Output of a DFT surrogate for possibly hypothetical materials

half-Heusler NiSnTh, temperature: 300 | ML-r²SCAN | isotopically pure average lattice thermal conductivity at room temperature (r2SCAN, BTE) 6.8 W/mK
amorphous Tb1O1.29N0.14 on GaN | ML-r2SCAN with hybrid band edges (remark: a learned potential made the glass; this method failed a lab check; 4f levels left out) | ΔE_c (Tb1O1.29N0.14 relative to GaN) 1.18 eV